# Values estimated by a neural network

crystal & symmetry & case & theory & EA [eV] \\
\hline
orthorhombic sodium iodate (NaIO3) & Pna21 & (100) surface, from the bulk band edges & ML-HSE06 & 1.92 \\